Predictions of a model fitted to DFT for possibly hypothetical materials (not first-principles results)

ML-DFT-HSE06 gives LaUO<sub>2</sub>F<sub>2</sub> in P4mm an estimated energy gap of 2.0 eV.
ML-DFT-HSE06 gives CrBi<sub>2</sub>IrO<sub>6</sub> in P2<sub>1</sub> an estimated energy gap of 1.7 eV.
ML-DFT-HSE06 predicts that Mg<sub>2</sub>CdBe<sub>2</sub>Te<sub>5</sub> in Cc has an estimated energy gap of 3.0 eV.
ML-GW (G0W0@r2SCAN) predicts that Ca4Bi4O11 in Pm has an estimated energy gap of 2.3 eV.
ML-DFT-HSE06 gives CaHf(AsO<sub>4</sub>)<sub>2</sub> in I-4m2 an estimated energy gap of 5.8 eV.
ML-DFT-HSE06 predicts that K<sub>16</sub>HfZrMo<sub>12</sub>O<sub>48</sub> in P-1 has an estimated energy gap of 5.5 eV.
ML-DFT-HSE06 gives BiGeSe<sub>2</sub>I in P6<sub>3</sub>mc an estimated energy gap of 1.3 eV.
ML-DFT-HSE06 gives Al<sub>3</sub>Cr<sub>8</sub>VTe<sub>18</sub> in P-31m an estimated energy gap of 0.0 eV.
ML-DFT-HSE06 predicts that Cs<sub>4</sub>Li<sub>6</sub>Ga<sub>21</sub>PtAu<sub>2</sub> in I-42d has an estimated energy gap of 0.0 eV.
ML-QSGW gives rhombohedral Ce$_3$K$_3$S$_8$U in R$\bar{3}$m an estimated energy gap of 3.3 eV.
ML-GW (G0W0@HSE06) gives Ba<sub>2</sub>Sc<sub>2</sub>Se<sub>5</sub> in Pnma an estimated energy gap of 2.8 eV.
ML-GW (G0W0@r2SCAN) predicts that Ba2O(SO4) in C2/m has an estimated energy gap of 5.9 eV.
ML-DFT-HSE06 gives NbH<sub>16</sub>C<sub>16</sub>SO<sub>2</sub> in P1 an estimated energy gap of 2.2 eV.
ML-DD-r2SCANH with spin-orbit coupling gives Li<sub>3</sub>Ce<sub>2</sub>AgF<sub>12</sub> in P4<sub>2</sub>/mnm an estimated energy gap of 4.8 eV.
ML-DFT-HSE06 predicts that RbPO<sub>2</sub>N<sub>2</sub>H<sub>4</sub> in P4<sub>3</sub>2<sub>1</sub>2 has an estimated energy gap of 6.4 eV.
ML-DFT-HSE06 gives La<sub>2</sub>Mg<sub>4</sub>PtAu in Amm2 an estimated energy gap of 0.0 eV.
ML-DFT-HSE06 predicts that Ba<sub>3</sub>Ho<sub>2</sub>Cu<sub>2</sub>PtO<sub>10</sub> in C2/m (remark: 4f levels left out) has an estimated energy gap of 3.5 eV.
ML-DFT-HSE06 predicts that SnCa(O<sub>2</sub>)<sub>2</sub> in C2/m has an estimated energy gap of 4.1 eV.
ML-DFT-HSE06 predicts that CuVSi<sub>2</sub>Sb<sub>4</sub> in Pc has an estimated energy gap of 0.2 eV.
ML-DFT-HSE06 gives Al<sub>2</sub>OSe<sub>2</sub> in P2<sub>1</sub>/c an estimated energy gap of 3.6 eV.
ML-DFT-HSE06 gives Y7AgS5 in Cmcm an estimated energy gap of 0.0 eV.
ML-HSE06 with spin-orbit coupling predicts that Si<sub>2</sub>Se in Cmcm has an estimated energy gap of 0.5 eV.
ML-DFT-HSE06 predicts that Ni<sub>3</sub>Sn<sub>16</sub>P<sub>8</sub>Pd in C2/m has an estimated energy gap of 0.0 eV.
ML-DFT-HSE06 predicts that silver niobate in R3m has an estimated energy gap of 3.2 eV.
ML-DFT-HSE06 predicts that Rb3V3Pd3Se8S4 in P-1 has an estimated energy gap of 1.8 eV.
ML-DFT-HSE06 gives Tl<sub>2</sub>CePuS<sub>4</sub> in P2/m an estimated energy gap of 2.3 eV.
ML-DFT-HSE06 predicts that Na<sub>2</sub>CuNiO<sub>4</sub> in P2/c has an estimated energy gap of 1.9 eV.
ML-DFT-HSE06 predicts that MgZrNi<sub>2</sub>Sb<sub>2</sub> in P-1 has an estimated energy gap of 0.4 eV.
ML-DD-RSH-CAM with spin-orbit coupling gives PbHgO<sub>2</sub> in R-3m an estimated energy gap of 2.4 eV.
ML-DFT-HSE06 gives Sr<sub>3</sub>ZnSnRu<sub>2</sub>PbO<sub>13</sub> in P-1 an estimated energy gap of 2.2 eV.
ML-DD-r2SCANH with spin-orbit coupling gives ZnCdGa2Ag2Te3O3 in P-1 an estimated energy gap of 1.2 eV.
ML-DFT-HSE06 predicts that Zr<sub>8</sub>W<sub>4</sub>SbO<sub>20</sub>(PO<sub>4</sub>)<sub>7</sub> in P1 has an estimated energy gap of 4.8 eV.